# Neural-network predictions

We ran ML-r²SCAN with HSE06's shift on HfLuOxNy glass (Hf:Lu = 93:7, O:N = 75:25) (remark: a learned potential made the glass; this method failed a lab check) and found that its predicted optical band gap Eg from the Tauc plot is 3.78 eV. We ran ML-r²SCAN+U on YCoPO₄ in Pnma and found that its predicted band gap Eg is 2.67 eV. When Ga₀.₃₆Se₀.₄₃S₀.₂₁ glass is calculated with ML-r²SCAN+D3 (remark: a learned potential made the glass), the predicted band gap excluding tail states is 2.04 eV. We ran ML-r2SCAN on Pd and Ti on each other's sites in TiNi2Pd3Pt6 in P-4m2 (charge: 0) and found that its energy cost of swapping two nearby atoms is 0.34 eV. We ran ML-RPBE on Mn₂SnC(0001) in P6₃/mmc and found that its RPBE adsorption energy of OH is -0.82 eV. We ran ML-r²SCAN with HSE06 band edges on Sn(Cd) in CdS (cadmium sulphide) in F4̄3m (optimal growth conditions for forming the defect) (remark: further charges may be stable) and found that its formation energy for EF in the middle of the band gap is 0.19 eV. When a fcc Cu (110)/zinc-blende BeTe (110) stack is calculated with ML-r²SCAN+rVV10 with HSE06 band edges (remark: this method failed a lab check), the barrier height ΦBn is 1.42 eV. When In2SiSe in I-42d is calculated with ML-r2SCAN (remark: without LO-TO splitting), the highest phonon wavenumber at q = 0 (without LO–TO splitting) is 361 cm-1.